A fitted model's guesses

Formula; Symmetry; Case; Method; Remark; Result
BaSrCaWO6; F-43m, cubic; -; ML-DFT-r2SCAN; without LO-TO splitting; highest zone-center phonon frequency 853 cm⁻¹
I41md NbAs(001) on Cm InGa3N4(010) [wurtzite (11-20)]; -; -; ML-r2SCAN+rVV10 with HSE06 band edges; this method failed a lab check; electron barrier 0.27 eV
Ni5Te6; C2, monoclinic; (110)-oriented surface; ML-DFT-r2SCAN; -; surface energy 0.34 J/m²
YLuGa2Fe2Si4; R3m, rhombohedral; -; ML-DFT-r2SCAN; -; resistivity at 300 K 49 μΩ cm
BaNb2O6; C2/m, monoclinic; -; ML-r2SCANh; without LO-TO splitting; highest zone-center phonon frequency 845 cm⁻¹
Sc35Si6Rh9; Fm-3m, cubic; -; ML-DFT-r2SCAN; -; resistivity at 300 K 295 μΩ cm
amorphous Ni82Al18 oxide; -; -; ML-r2SCAN with HSE06's shift; "a learned potential made the glass; this method failed a lab check"; estimated Tauc gap 4.04 eV
Ra2CuO3; C2/c, monoclinic; (001)-oriented surface, from the bulk band edges; ML-DFT-HSE06; -; ionization potential 3.91 eV
Ta3V electrode on ZrO2, interfacial oxygen 7 nm⁻²; -; -; ML-DFT-r2SCAN; a learned potential made the glass; unrelaxed work of separation 2.92 J/m²
BiTa3; Pm-3m, cubic; -; ML-r2SCAN, from the Fermi surface; -; mean plasma frequency 3.72 eV
GaCr2; Immm, orthorhombic; -; ML-PBEsol with spin–orbit coupling; -; resistivity at 300 K 57 μΩ cm
Pd(100)/1L α-In2Se3 (tetrahedral In down) contact; -; -; ML-r2SCAN+rVV10; -; unrelaxed work of separation 1.85 J/m²
HfNi2Ge; I4/mmm, tetragonal; -; ML-DFT-r2SCAN; -; plasma energy in r2SCAN 3.28 eV
SiSnO4; P2/c; (110) surface; ML-DFT-r2SCAN; -; surface energy 1.33 J/m²
In(101) on a Pb-terminated PbTiO3(100) substrate; -; -; ML-r2SCAN+rVV10; this method failed a lab check; work of separation 0.52 J/m²
Zn4In2O6(O2); P2/m, monoclinic; -; ML-DFT-r2SCAN; -; estimated band gap 0.25 eV